Compound; Space group; Case; Functional; Remark; Result
amorphous Si13Ge7Se49S31; -; -; ML-r²SCAN+D3; a learned potential made the glass; estimated gap without tail states 2.06 eV
Sr0.5Pb0.5Zr0.75Hf0.25O3/PbTi0.5Sn0.5O3 heterojunction on SrTiO3(001); -; -; an ML model of a dielectric-dependent hybrid+SOC; this method failed a lab check; electron barrier from the first layer into the second -0.95 eV
Cu5Sc5Hf2LaN3(211) slab; P4/mmm; -; ML-r²SCAN+rVV10; -; surface energy 1.79 J/m2
Sb; R-3m; rhodium dissolved at low concentration; ML-r²SCAN+rVV10; -; heat of solution from its element 0.23 eV
HgAg2GeTe4; I-4; Ge vacancy (V(Ge)); ML-r²SCAN with HSE06 band edges; further charges may be stable; transition level above valence band (0/-1) 0.45 eV
Mg6Si2O15(021) slab; Cm; -; ML-DFT (r2SCAN); -; surface energy 0.94 J/m2
YRbCSeO6; Pnma; -; ML-DFT (r2SCAN); -; estimated band gap 4.69 eV
Au7AgBa2; P-4m2; -; ML-DFT (r2SCAN); -; bulk modulus 72 GPa
Cd electrode on Al2O3, with 2 interfacial O atoms per nm²; -; -; ML-DFT (r2SCAN); a learned potential made the glass; unrelaxed work of separation 1.94 J/m²
Ga2Ba3As4; Pnma; -; ML-HSEsol; without LO-TO splitting; highest zone-center phonon frequency 254 cm-1
IrPO4; Imma; -; ML-DFT (r2SCAN); -; hole mass 2.11 m_e
amorphous Ge8Te60In32; -; -; ML-r²SCAN+rVV10; a learned potential made the glass; Young's modulus 26.3 GPa
Hf3SrN4; C2/m; -; ML-DFT (r2SCAN); -; phonon-limited resistivity at 300 K 23.1 μΩ cm
GaHoO3 on GaN; -; -; ML-r²SCAN with hybrid band edges; "a learned potential made the glass; this method failed a lab check; 4f levels left out"; electron barrier 0.96 eV
CuInSe2 (101) (I-42d) covered by YSF (0001) (P63/mmc); -; -; ML-r²SCAN+rVV10 with HSE06 band edges; -; valence offset (film less substrate) -1.55 eV
SnMgFe2S4; I-4; -; ML-DFT (r2SCAN); -; electronic permittivity 8.3